Surrogate-model predictions

Compound  Theory  Remark  Ideal work of separation [J/m²]
hexagonal Hf5Ge3(10-10) on top of orthorhombic barium titanate (010)  estimated r2SCAN+rVV10  this method failed a lab check: work of separation  2.5
rhombohedral nickel subsulfide (10-11) on top of hexagonal titanium(10-11)  estimated r2SCAN+rVV10  -  4
trigonal Co2AlSi2(0001) on top of rhombohedral yttrium oxyfluoride (01-12)  estimated r2SCAN+rVV10  this method failed a lab check: work of separation  1.4
I4/mmm In(110) on Fm-3m ZrB12(100)  estimated r2SCAN+rVV10  -  2
cubic YAg(111) on top of orthorhombic BiTi8O7(010)  estimated r2SCAN+rVV10  -  1.9
tetragonal iron platinum (001) on top of tungsten(110) [Im-3m]  estimated r2SCAN+rVV10  -  5.7
cubic potassium hexafluorosilicate (111) on top of cubic sodium chloride (100)  estimated r2SCAN+rVV10  -  0.2
rhombohedral In6WO12(0001) on top of orthorhombic SrCaGe(001)  estimated r2SCAN+rVV10  -  1.5
tetragonal niobium phosphide (001) on top of silicon carbide (100) [F-43m]  estimated r2SCAN+rVV10  this method failed a lab check: work of separation  5.3
Fm-3m TaN(100) on R-3 Y6WO12(01-12)  estimated r2SCAN+rVV10  this method failed a lab check: work of separation  1.9
cubic Ti3AlN(110) on top of titanium disilicide (001) [Fddd]  estimated r2SCAN+rVV10  -  4
tetragonal titanium trialuminide (101) on top of cubic Na3OCl(110)  estimated r2SCAN+rVV10  this method failed a lab check: work of separation  1.4
cubic copper(100) on top of tetragonal germanium dioxide (100)  estimated r2SCAN+rVV10  this method failed a lab check: work of separation  0.9
tetragonal BaNb7O9(001) on top of cubic triiron aluminide (100)  estimated r2SCAN+rVV10  -  2.8
tetragonal Ti3Ge(110) on top of cubic TbHg(111)  estimated r2SCAN+rVV10  -  2.7
I4/mmm TiAl3(101) on P6/mmm FeSn(0001)  estimated r2SCAN+rVV10  -  3.4
cubic SrPd2(110) on top of cubic magnesium stannide (110)  estimated r2SCAN+rVV10  this method failed a lab check: work of separation  2.1
P213 FeSi(100) on P42/ncm AuBr(001)  estimated r2SCAN+rVV10  -  0.9
orthorhombic zirconium monogermanide (010) on top of cubic germanium(100)  estimated r2SCAN+rVV10  this method failed a lab check: work of separation  2
cubic Ca3SnO(110) on top of trigonal germanium dioxide (10-11)  estimated r2SCAN+rVV10  -  2.6
cubic magnesium stannide (111) on top of hexagonal Al5C3N(0001)  estimated r2SCAN+rVV10  -  0.6
tetragonal tetrapalladium sulfide (100) on top of tetragonal PdHg(101)  estimated r2SCAN+rVV10  -  2.8
orthorhombic zirconium disilicide (021) on top of cubic hafnium carbide (100)  estimated r2SCAN+rVV10  -  2.2
cubic lead titanate (100) on top of orthorhombic silicon disulfide (110)  estimated r2SCAN+rVV10  -  0.4
iridium(111)/SrVO3(110) (cubic perovskite structure) interface  estimated r2SCAN+rVV10  this method has passed no lab check, and failed one on pairs that react  1.3
P-62m TaN(10-10) on Fm-3m HfB12(100)  estimated r2SCAN+rVV10  -  4.2
orthorhombic Pd3S(001) on top of cubic NdPt2(100)  estimated r2SCAN+rVV10  -  3.1
orthorhombic Ru2Si(010) on top of cubic silver(110)  estimated r2SCAN+rVV10  -  2.5
Fm-3m LaH2(111) on Pm-3n V3Sb(111)  estimated r2SCAN+rVV10  -  2.5
cubic TbMg(100) on top of monoclinic niobium ditelluride (10-1)  estimated r2SCAN+rVV10  -  2.1
Pm-3n Nb3Te(110) on Fm-3m LiBr(100)  estimated r2SCAN+rVV10  this method failed a lab check: work of separation  0.7
hexagonal Ti2AlC(0001) on top of orthorhombic Ru5Si3(100)  estimated r2SCAN+rVV10  -  5.2